Surrogate-model predictions

compound	space group	system	theory	remark	result
2H-AlN	-	Sn_Al-Sr_Al complex	ML-estimated HSE06	-	binding energy (positive if they attract) (between neutral defects) 4.04 eV
rock-salt TaC	-	Ta-site Cr with an adjacent Ta vacancy	ML-predicted r2SCAN	-	migration barrier 4.79 eV
monoclinic ZrO2	-	interstitial H next to interstitial Na	ML-estimated HSE06	shallow levels aren't counted	transition level above valence band (+2/0) 3.73 eV
θ-Al2O3	-	As_O-Ca_Al complex	estimated HSE06	shallow levels aren't counted	transition level for -1/-2 relative to the VBM 4.02 eV
zinc-blende GaAs	-	Re replacing a Ga atom paired with Ta at a Ga site	ML-predicted HSE06	-	pair binding energy (Re_Ga(-1) + Ta_Ga(0) → Re_Ga–Ta_Ga(-1)) 0.32 eV
wurtzite ZnO	P63mc	complex of a missing O atom and a Li interstitial	estimated HSE06	-	reaction energy gain for v_O(+2) + Li_i(+1) → v_O–Li_i(+3) -0.88 eV
diamond cubic Si	Fd-3m	Cr at an interstitial site immediately neighbouring interstitial Si	ML-HSE06	-	association energy for Cr_i(+1) + Si_i(-1) → Cr_i–Si_i(0) 2.24 eV
AlAs	-	N(i) in charge state +1, zinc-blende	surrogate r2SCAN	-	migration barrier 1.62 eV
InGaZnO4	P2/m	P in interstitial configuration carrying total charge +1, ordered crystalline	estimated HSE06	-	rate-limiting migration barrier 1.14 eV
HfZrO4	Pc	complex of nitrogen replacing an oxygen atom and a Cr_i interstitial, an ordered alloy	ML-predicted HSE06	-	defect-pair binding energy for N_O(-1) + Cr_i(-1) → N_O–Cr_i(-2) 0.09 eV
zinc-blende SiGe	F-43m	O_Ge substitution paired with substitutional scandium on the germanium sublattice, an ordered alloy	ML-predicted HSE06	-	binding energy with pair and constituents neutral 1.48 eV
monoclinic HfO2	-	Mo substituting for Hf next to substitutional Ti on the Hf sublattice	ML-estimated HSE06	shallow levels aren't counted	thermodynamic -1/-2 level above the valence band 4.77 eV